Surrogate-model predictions

formula	theory	work of separation (WoS) [J/m^2]
Pm-3m TiRu(110) on P-62m Pd2Ge(10-10)	ML-r2SCAN+rVV10	4.07